ML-r²SCAN predicts that H and Si on each other's sites in NH4GaSiO4 (space group Pna21) (charge: 0) has an energy to exchange two nearby atoms of 4.46 eV.
ML-r²SCAN+rVV10 gives Th₇Zr₁₄Pa₇FeNi₂Sb₁₅ (space group #107) a plasma frequency of 2.45 eV.
ML-r²SCAN+rVV10 gives Na2Cu2HfSe4 (space group C2/m) (at 300 K) an isotopically pure lattice thermal conductivity of 1.30 W/(m K).
ML-HSE gives In on the O site in CaZrO₃ (space group #62) (remark: further charges may be stable) a transition level above valence band (+1/0) of 4.24 eV.
ML-r²SCAN gives a (010)-oriented MnMo₃N₂ surface (space group #44) an adsorption energy of F by r2SCAN of -1.57 eV.
ML-HSE06+SOC gives the In₀.₂₅Ga₀.₇₅As₀.₈₁₂₅P₀.₁₈₇₅/AlAs interface, coherently strained to (110)-oriented Ge (remark: this method failed a lab check) a hole barrier from the first layer into the second of 0.60 eV.
ML-r²SCAN+rVV10 predicts that the Al₃Sc(111)/V-terminated aluminium diboride-type VB₂(0001) interface (remark: this method failed a lab check) has a work of separation of 4.10 J/m².
ML-r²SCAN+rVV10 with HSE06 band edges gives Pnma MoGe2(001) on P21/c La2SiO5(010) (remark: this method failed a lab check) an electron barrier of 2.27 eV.
ML-r²SCAN gives La6ScZn3Ni4Rh6 (space group P42/mnm) a resistivity at 300 K of 70 μΩ cm.
ML-r²SCAN+rVV10 with HSE06 band edges predicts that Ca on Rb's site in RbZn4AsP2 (space group P4/mmm) (remark: further charges may be stable) has a transition level above valence band (+1/0) of 0.82 eV.
ML-r²SCAN+rVV10 predicts that a-Te₄₇Sb₂₆Ge₁₅Si₁₂ (remark: a learned potential made the glass) has a Young's modulus of 24.0 GPa.
ML-HSE gives NaMg₆CrO₈ (space group #123) an estimated band gap of 4.38 eV.
ML-r²SCAN gives a (310)-oriented Li₂TaCu₉O₁₂ surface (space group #20) a work function of 5.15 eV.
ML-r²SCAN+rVV10 with HSE06 band edges gives Pt(111) on Cu2O(111) (cuprite structure) an electron barrier of 1.19 eV.
ML-r²SCAN gives K2HfH6 (space group P-62m) a formation energy of -0.40 eV/atom.
ML-r²SCAN predicts that a-B₃₃C₈H₃₇N₂₂ (ρ = 2.335 g/cm³) (remark: a learned potential made the glass) has a static dielectric constant of 7.00.
ML-r²SCAN+rVV10 with HSE06 band edges gives cubic RbCl(100)/tetragonal SrS₂(100) a valence offset (film less substrate) of -3.60 eV.
ML-r²SCAN predicts that the interface between crystalline VWC₂ and HfO₂ (remark: a learned potential made the glass; this method failed a lab check) has an effective work function of 4.39 eV.
an ML model of a dielectric-dependent hybrid+SOC gives NaSbO3/CaZr0.5Ge0.5O3 on SrTiO3(001) (remark: this method failed a lab check) an electron barrier from the first layer into the second of 3.59 eV.
ML-r²SCAN gives Ca₃AlHO₄ (space group #140) an electron effective mass of 1.45 m_e.
ML-HSE predicts that LuBrF2 (space group P21) has an estimated band gap of 5.92 eV.
ML-r²SCAN gives Rb₁₇Np₃AgAuO₂₂ (space group #38) an estimated band gap of 0.99 eV.
ML-r²SCAN+rVV10 gives a bilayer of NiC₂N₂Cl₂ (remark: this method failed a lab check) a work of separation of 0.198 J/m².
ML-HSE predicts that PbInScCl₆ (space group #149) has an estimated band gap of 3.85 eV.